Task: estimate the ML-r²SCAN result for TiNi4Pt3 (#139).
Answer: mean atomic volume 12.9 Å^3/atom

Q: What does ML-r²SCAN give for Sc4Co2AsP (#186)?
A: The interband contribution to ε2 at 5 eV is 8.7.

Task: estimate the ML-r²SCAN result for Sr2Mg4TiAlPd4 (#8).
Answer: T_vis of a 10 nm film 32.6 %

Q: What does ML-r²SCAN give for Th6Al3SiCN11 (Pm) (at 300 K)?
A: The median mean free path of heat-carrying phonons is 46 nm.

Q: What does ML-r²SCAN give for LaY7Mn2Pd14O32 (#64)?
A: The phonon contribution to the Helmholtz free energy (T = 200 K) is 50.9 meV atom⁻¹.

Q: What does ML-r2SCAN+rVV10 give for K3Rb12AgI16 (#139)?
A: The hole effective mass along the c axis is 6.5 m_e.

Q: What does ML-r²SCAN give for Rb2MoO4 (#70)?
A: The elastic tensor component C12 is 16 GPa.

Task: estimate the ML-r2SCAN+rVV10 result for the TaS2(0001)/MgS(100) interface.
Answer: shortest interfacial contact distance 2.97 Å